Estimates, from a fitted model

# ML-estimated fundamental gap [eV]; ML-estimated volume per atom [Å³ per atom]; ML-estimated Debye temperature θ_D [K]; ML-estimated modulus of rigidity [GPa]; ML-estimated enthalpy of formation ΔH_f [eV/atom]
K₀.₉Cs₀.₁SbTe₂, 0.60 36 152 11.7 -0.56
InCa4As0.88Br5.12, 2.46 31 207 15.6 -1.9
WMnSeO6, 3.20 13.4 311 30.1 -1.7
CsAsS2, 2.63 32 141 6.6 -0.77
AgAsO₅Ti, 2.71 12.7 377 38.0 -1.9
HgEuGeS₄, 2.35 24 211 19.4 -1.0
Sm2CdS4, 2.40 26 239 23.4 -1.9
CsCu0.02Ag0.98S, 2.33 32 131 7.6 -0.8
Nd₁.₃Bi₀.₇S₃, 1.32 23 257 34.0 -1.6
SO, 3.51 19.5 205 6.5 -0.9
Be2Ge2OS6Zn, 3.45 18.9 380 30.7 -1.0
Ba2EuF7, 4.73 16.9 270 26.4 -4.1
C16H22Bi6F2N2Sn, 2.18 13.1 185 6.9 0.01
Zn₀.₀₆Cd₀.₉₄Te, 1.54 33 163 14.6 -0.51
InSm₂Na₅S₇, 2.89 23 274 20.8 -1.6
Zn₂VO₉P₁.₈Te₀.₂, 3.28 12.9 389 29.0 -2.3
KSbO₂, 2.88 19.1 243 15.6 -1.7
In0.9Ga0.1Ag1.75Sb5.75Se11, 0.97 26 171 14.2 -0.27
V₂ErYO₈, 3.64 13.2 440 52 -3.2
LaY₃O₀.₄₈S₅.₅₂, 2.46 22 310 35.1 -2.5
BiI₀.₅₁Br₀.₄₉, 0.14 36 106 7.7 -0.41
CuDyBaS₃, 2.33 23 271 32.2 -1.9
K₀.₂₅Li₀.₇₅F, 11.80 11.2 519 30.0 -3.1
Cs₃SbBiF₉, 4.38 21 177 11.0 -2.7
Sr0.8Ba0.2Fe2As2, 0.26 19.6 278 37.0 -0.62
Na₂CdSn₂S₆, 2.61 26 197 10.9 -0.80
Al2MoO6, 3.26 9.9 791 129 -2.7
Cs2WO1.14Cl4.86, 1.24 29 135 6.8 -1.8
CeSeF, 2.07 20 296 42.1 -3.2
InBa₄AgTe₆, 1.59 36 171 18.0 -1.4
NbRuBa₂O₆, 0.93 13.3 436 82 -2.7
Mg₀.₄₄Mn₀.₅₆GeN₂, 2.75 11.9 569 80 -0.58